Estimated by a model fitted to DFT

C1 Si1 (space group F-43m), Hf–vacancy pair moving on the C sublattice, 3C, singly positive by ML-r2SCAN -> migration barrier 5.73 eV
In2O3 (space group Ia-3), Bi migration by the interstitial mechanism, bixbyite, charge +3 by estimated r2SCAN -> migration barrier 1.57 eV
Ge (space group Fd-3m), Cr hopping between interstitial positions, diamond-cubic, triply positive by surrogate HSE06 -> migration barrier 1.04 eV
zirconium oxide (ZrO2) (space group P42/nmc), Ag–vacancy pair moving on the Zr sublattice, tetragonal, net charge -6 by ML-predicted r2SCAN -> migration barrier 2.73 eV
As1 B1 (space group F-43m), Ge hopping between interstitial positions, zinc-blende, singly positive by ML-predicted HSE06 -> migration barrier 1.75 eV
cadmium telluride (CdTe) (space group F-43m), Si hopping between interstitial positions, zinc-blende, net charge 0 by surrogate r2SCAN -> migration barrier 0.57 eV
zinc telluride (ZnTe) (space group F-43m), Cr hopping between interstitial positions, zinc-blende, triply positive by ML-predicted r2SCAN -> migration barrier 1.06 eV
F1 O1 Y1 (space group R-3m), W hopping between interstitial positions, rhombohedral, net charge +4 by ML-estimated r2SCAN -> migration barrier 2.05 eV